Estimates for ideal, clean interfaces

At the ML-predicted r²SCAN+rVV10 level, cubic BaNbO<sub>3</sub>(111) on top of rhombohedral Ni<sub>3</sub>Se<sub>2</sub>(10-11) shows an ideal work of separation (W<sub>sep</sub>) of 2.27 J/m^2.
At the ML-predicted r²SCAN+rVV10 level, cubic SrTl(111) on top of cubic Ir(111) shows an ideal work of separation (W<sub>sep</sub>) of 2.9 J/m^2.
At the ML-predicted r²SCAN+rVV10 level, cubic Ca(100) on top of orthorhombic RuGa<sub>2</sub>(001) (remark: this method failed a lab check: work of separation) shows an ideal work of separation (W<sub>sep</sub>) of 2.12 J/m^2.
At the ML-predicted r²SCAN+rVV10 level, C2/m Ni3Sn4(001) on P-3m1 CaZn2As2(10-11) (remark: this method failed a lab check: work of separation) shows an ideal work of separation (W<sub>sep</sub>) of 0.91 J/m^2.
At the ML-predicted r²SCAN+rVV10 level, orthorhombic NiGe(001) on top of cubic CoGa(111) shows an ideal work of separation (W<sub>sep</sub>) of 3.38 J/m^2.
According to ML-predicted r²SCAN+rVV10, Pm-3m HoHg(100) on Fd-3m C(111) (remark: this method failed a lab check: work of separation) has an ideal work of separation (W<sub>sep</sub>) of 4.26 J/m^2.
At the ML-predicted r²SCAN+rVV10 level, rock-salt LiF(100) on top of PbFCl-type BaHBr(001) shows an ideal work of separation (W<sub>sep</sub>) of 0.21 J/m^2.
At the ML-predicted r²SCAN+rVV10 level, hexagonal HfB<sub>2</sub>(10-11) on top of cubic LiBr(110) (remark: this method failed a lab check: work of separation) shows an ideal work of separation (W<sub>sep</sub>) of 0.59 J/m^2.
According to ML-predicted r²SCAN+rVV10, hcp Os(0001) on top of tetragonal InGaP<sub>2</sub>(112) [zincblende (110)] (remark: this method failed a lab check: work of separation) has an ideal work of separation (W<sub>sep</sub>) of 3.18 J/m^2.
At the ML-predicted r²SCAN+rVV10 level, cubic TmAu(111) on top of hexagonal KSnAs(10-10) (remark: this method failed a lab check: work of separation) shows an ideal work of separation (W<sub>sep</sub>) of 1.51 J/m^2.
According to ML-predicted r²SCAN+rVV10, chalcopyrite CuInTe<sub>2</sub>(001) on top of sodalite-type Ca<sub>4</sub>Al<sub>6</sub>O<sub>13</sub>(100) has an ideal work of separation (W<sub>sep</sub>) of 0.81 J/m^2.
According to ML-predicted r²SCAN+rVV10, L12 CuAu<sub>3</sub>(100) on top of cubic NbRuSb(110) (remark: this method failed a lab check: work of separation) has an ideal work of separation (W<sub>sep</sub>) of 2.77 J/m^2.
At the ML-predicted r²SCAN+rVV10 level, Pnma Rb2ZnCl4(010) on F-43m ZnS(110) shows an ideal work of separation (W<sub>sep</sub>) of 0.37 J/m^2.
At the ML-predicted r²SCAN+rVV10 level, Zr(0001) in contact with Nb<sub>2</sub>C(0001) (remark: this method has passed no lab check, and failed one on pairs that react) shows a separation work of 4.47 J/m^2.
At the ML-predicted r²SCAN+rVV10 level, monoclinic LaTaO<sub>4</sub>(001) on top of cubic Rb<sub>2</sub>S(110) shows an ideal work of separation (W<sub>sep</sub>) of 1.03 J/m^2.
At the ML-predicted r²SCAN+rVV10 level, TiN(001) in contact with corundum-type Al<sub>2</sub>O<sub>3</sub>(11−20) (remark: this method failed a lab check: a work of adhesion's change between two substrates) shows a separation work of 0.91 J/m^2.
According to ML-predicted r²SCAN+rVV10, hexagonal Ru(0001) on top of orthorhombic Nb<sub>2</sub>B<sub>3</sub>(111) has an ideal work of separation (W<sub>sep</sub>) of 4.49 J/m^2.
According to ML-predicted r²SCAN+rVV10, I-42m Zr3GeO8(001) on P212121 ZnO2H2(101) has an ideal work of separation (W<sub>sep</sub>) of 0.92 J/m^2.
At the ML-predicted r²SCAN+rVV10 level, I4/mmm TiH2(101) on P-3m1 ZrTe2(0001) shows an ideal work of separation (W<sub>sep</sub>) of 0.58 J/m^2.
According to ML-predicted r²SCAN+rVV10, P-3m1 SrZn2P2(0001) on P4mm BaTiO3(100) has an ideal work of separation (W<sub>sep</sub>) of 0.89 J/m^2.
At the ML-predicted r²SCAN+rVV10 level, rhombohedral NaErS<sub>2</sub>(10-14) on top of tetragonal HfO<sub>2</sub>(001) shows an ideal work of separation (W<sub>sep</sub>) of 0.76 J/m^2.
According to ML-predicted r²SCAN+rVV10, I4/m CsAgO(110) on Pm-3m RbAu(100) has an ideal work of separation (W<sub>sep</sub>) of 0.36 J/m^2.
At the ML-predicted r²SCAN+rVV10 level, hexagonal NiSb(10-10) on top of fcc Cu(111) shows an ideal work of separation (W<sub>sep</sub>) of 1.78 J/m^2.
According to ML-predicted r²SCAN+rVV10, orthorhombic K<sub>2</sub>PtS<sub>2</sub>(011) on top of double perovskite Ca<sub>3</sub>WO<sub>6</sub>(001) has an ideal work of separation (W<sub>sep</sub>) of 0.6 J/m^2.